LiBaCe2(CO3)4F (space group P63/mmc) was studied in ML-DFT-HSE06, where its predicted E_gap equals 4.57 eV.
ordered CdSe0.75S0.25 (space group P4/m) was studied in ML-GW (G₀W₀@r2SCAN), where its predicted E_gap equals 1.95 eV.